Output of a DFT surrogate for real and hypothetical materials (not first-principles results).

TlNiS (P4/nmm) by ML-r2SCAN+rVV10 -> predicted band gap 0.00 eV
LaPd2Ge2 (I4/mmm), neutral V_Pd defect, Pd-rich by ML-DFT-r2SCAN -> formation energy E_f 1.45 eV
Pbam Pb3O4(100) on Fm-3m Cs2TeCl6(110) by ML-r2SCAN+rVV10 with HSE06 band edges -> valence-band offset (film minus the substrate) 0.60 eV
Pb4Al6O13 (I-43m), (111) surface by ML-DFT-r2SCAN -> surface energy γ 1.04 J m⁻²
Mg5Fe10Cu9Ag6O40 (Ima2) by ML-DFT-r2SCAN (remark: without LO-TO splitting) -> ω_max(Γ) 667 cm^-1
junction between In0.125Ga0.875As and In0.75Al0.25P, (001) orientation, at the in-plane lattice constant of GaAs by ML-HSE06 with spin–orbit coupling (remark: this method failed a lab check) -> valence-band offset (first layer minus the second layer) 0.57 eV
K3V13Fe3Pd3O45 (P-3) by ML-r2SCAN+U+rVV10 -> shear modulus μ 27.8 GPa
CsLiTe (P4/nmm), interchange of one Li atom and one Te atom, charge: 0 by ML-r2SCAN+rVV10 -> E_f (close antisite pair) 4.35 eV
HfSi–AlP (110) interface by ML-DFT-r2SCAN -> interface energy E_int 1.03 J m⁻²
HfZrSn2O6 (P2_1/m) by ML-r2SCAN+rVV10 -> average lattice thermal conductivity κL at 300 K without isotope scattering (Boltzmann transport equation, r2SCAN) 3.13 W/(m·K)
K3InO3 (P2_1/c) by ML-DFT-r2SCAN -> optical dielectric constant 2.96
junction between In0.4375Al0.5625Sb and In0.5Ga0.5As0.5P0.5, (001) orientation, at the in-plane lattice constant of InP0.625Sb0.375 by ML-HSE06 with spin–orbit coupling (remark: this method failed a lab check) -> valence-band offset (first layer minus the second layer) 0.38 eV
RaSrNiWO6 (P321), neutral V_O defect, O-rich by ML-r2SCAN+U -> formation energy E_f 5.44 eV
Zn4MnTe4S (Imm2) by ML-DFT-r2SCAN -> me* 0.73 m₀
Li4SbCuO6 (C2) by ML-DFT-r2SCAN -> mh* 4.9 m₀
PtSn–SiGe (001) interface by ML-r2SCAN with HSE06 band edges (remark: this method failed a lab check) -> electron injection barrier 0.84 eV
Y(ClO4)3 (P6_3/m), interchange of one Cl atom and one Y atom, charge: 0 by ML-DFT-r2SCAN -> E_f (close antisite pair) 4.48 eV
GaHf2NbO8 (I-42m), (101) surface by ML-DFT-r2SCAN -> surface energy γ 1.32 J m⁻²
LaHg (I4/mmm) by ML-DFT-r2SCAN -> K0 53 GPa
Ta16Fe3CoMo12 (Pmmm) by ML-DFT-r2SCAN -> predicted band gap 0.00 eV
amorphous Ge24Si28S48 by ML-r2SCAN+D3 (remark: a learned potential made the glass) -> predicted bandgap without tail states 1.89 eV
PbSiC2 (P-4m2) by ML-DFT-HSE06 -> optical dielectric constant 8.9
GeS (germanium monosulfide) (Pnma), Al_Ge defect by ML-r2SCAN+rVV10 with HSE06 band edges (remark: further charges may be stable) -> transition level ε(-/0) measured from the VBM 1.00 eV
Pd3Sn–ZnO (000-1) interface by ML-DFT-r2SCAN -> interface energy E_int 1.27 J m⁻²